amorphous SiO2/HfO2 with a dipole layer of P oxide | ML-r2SCAN (remark: a learned potential made the glass; this method failed a lab check; the HfO2 is largely crystalline) | threshold voltage shift: -0.478 V
CaYAg4 in F-43m, no. 216 | ML-r2SCAN | shear modulus G: 28.0 GPa
Al0.9375Ga0.0625As0.8125P0.1875/GaAsSb (Sb fraction 0.1875) heterojunction on AlAs(001) | ML-HSE06 + SOC (remark: this method failed a lab check) | valence band offset (first layer relative to the second layer): -0.91 eV
Mg8V5O16 in I4mm, no. 107 | ML-r²SCAN+U and HSE06 | ε_inf: 4.18
Ti3Mg2C2 in P-6m2, no. 187 | ML-r2SCAN | K_0: 100 GPa
amorphous SiO2/HfO2 interface modified by an oxide layer of 50 at.% B and 50 at.% Sn on a cation basis | ML-r2SCAN (remark: a learned potential made the glass; this method failed a lab check; the HfO2 is largely crystalline) | threshold voltage shift: -0.084 V
K2S3(110) (Cmc21)/K2HgO2(110) (I4/mmm) stack | ML-r²SCAN+rVV10 with HSE06 band edges | valence band offset (film relative to the substrate): 0.90 eV
glassy (Al2O3)0.439(SiO2)0.504(BaO)0.058 | ML-r2SCAN (remark: a learned potential made the glass) | ε_s: 6.84
CuAgB4 in P6/mmm, no. 191 | ML-r2SCAN | K_0: 183 GPa
glassy Si0.85Sr0.1Mg0.05O1.06N0.52 | ML-r2SCAN (remark: a learned potential made the glass) | estimated E_g including tail states: 3.50 eV
Pt in Fm-3m, no. 225, dilute limit of Cu doping | ML-r2SCAN | dissolution energy from the elemental solute: -0.45 eV
Fe2CuAl3 in P4/mmm, no. 123, (111) surface plane | ML-r2SCAN | vacuum work function: 4.49 eV
Cu3ZnO4 in P2/m, no. 10, O_i | ML-r²SCAN with HSE06 band edges (remark: further charges may be stable) | charge-state transition level (0/+1) referenced to the VBM: 0.57 eV
glassy (SiO2)0.62(Al2O3)0.184(Nb2O5)0.082(CaO)0.114 | ML-r²SCAN+rVV10 (remark: a learned potential made the glass) | ρ: 2.82 g/cc
Sr4SmS(BS3)3 in Cm, no. 8 | ML-r2SCAN | static dielectric constant ε_0: 11.6
AlGaAs (Al fraction 0.1875)/In0.1875Ga0.8125As0.625P0.375 heterojunction on GaAs(001) | ML-HSE06 + SOC (remark: this method failed a lab check) | conduction band offset (second layer relative to the first layer): -0.11 eV
Fe(110) contact to monolayer Bi2Se3 | ML-r²SCAN+rVV10 with HSE06 band edges (remark: this method failed a lab check) | Φ_Bn: -0.59 eV
MnGa2I2Cl6 in C2/m, no. 12 | ML-HSE06 | estimated energy gap: 4.04 eV
RuGe2 in C2/m, no. 12, (001) surface plane | ML-r2SCAN | ΔE_H* (r2SCAN): -0.31 eV
glassy In5Sb20S75 (at.%) | ML-r²SCAN+rVV10 (remark: a learned potential made the glass) | formation energy per atom (E_form): -0.10 eV/atom
LiScZrON2 in Imm2, no. 44, C_N | ML-r²SCAN with HSE06 band edges (remark: further charges may be stable) | charge-state transition level (-1/0) referenced to the VBM: 0.88 eV
ZrCo6Si6 in P6/mmm, no. 191 | ML-r2SCAN | K_0: 223 GPa
Sr4WN4Cl2 in P21/m, no. 11 | ML-r²SCAN+rVV10 (remark: without LO-TO splitting) | highest optical phonon frequency at Γ: 922 cm-1
CsCu2NbO4 in I4/mcm, no. 140 | ML-r2SCAN (remark: without LO-TO splitting) | highest optical phonon frequency at Γ: 881 cm-1
HfGeF8 in Cmmm, no. 65 | ML-r²SCAN+rVV10 | m_h*: 5.0 m₀
Se2Cl2 in P21/c, no. 14 | ML-r²SCAN+rVV10 | electron effective mass: 1.69 m₀
SiC2N4(110) (Pn-3m)/CdTe(110) (F-43m) stack | ML-r²SCAN+rVV10 with HSE06 band edges | valence band offset (film relative to the substrate): -1.79 eV
ZrTiSbP in P63mc, no. 186 | ML-r2SCAN | E_f: -1.13 eV/atom
Li4Sc3Ga3Ag2Se12 in Pc, no. 7 | ML-HSE06 | estimated energy gap: 2.55 eV
glassy (La2O3)0.344(SiO2)0.473(Al2O3)0.183 | ML-r²SCAN+rVV10 (remark: a learned potential made the glass) | ρ: 4.60 g/cc
ScInN2 in Pmc21, In and Sc on each other's sites, charge: 0 | ML-r2SCAN | formation energy of a pair of neighbouring anti-site defects: -0.21 eV
Zn2TeS in Cm, no. 8, Mn_Zn | ML-r²SCAN with HSE06 band edges (remark: further charges may be stable) | charge-state transition level (-1/0) referenced to the VBM: 2.15 eV